Rough figures, taken from calculations and perturbed at random

{"compound": "cuprite dicopper oxide", "system": "complex formed by N incorporated on the O sublattice and Zn incorporated on the Cu sublattice", "method": "approximate HSE06", "binding energy for n-type limit, E_F = E_c (positive means attraction) [eV]": 0.05}
{"compound": "ferroelectric orthorhombic hafnium dioxide", "system": "complex formed by Mg incorporated on the Hf sublattice and Ti incorporated on the Hf sublattice", "method": "approximate HSE06", "binding energy for Mg_Hf²⁻ + Ti_Hf⁰ -> (Mg_Hf–Ti_Hf)²⁻ (positive means attraction) [eV]": 0.31}
{"compound": "anatase TiO2", "space_group": "I41/amd", "system": "Al on Ti's site next to F on O's site", "method": "approximate HSE06", "binding energy for Al_Ti⁻ + F_O⁺ -> (Al_Ti–F_O)⁰ (positive means attraction) [eV]": 0.15}
{"compound": "zinc-blende Si0.5Ge0.5", "space_group": "#216", "system": "complex formed by B incorporated on the Si sublattice and Ga incorporated on the Si sublattice, chemically ordered alloy", "method": "approximate HSE06", "remark": "B_Si–Ga_Si(-2) can rearrange into a lower defect; B_Si(-1) can rearrange into a lower defect", "binding energy for neutral pair from neutral constituents (positive means attraction) [eV]": -0.27}
{"compound": "sapphire (aluminium oxide)", "system": "complex formed by Hf incorporated on the Al sublattice and La incorporated on the Al sublattice", "method": "approximate HSE06", "binding energy for neutral pair from neutral constituents (positive means attraction) [eV]": 0.13}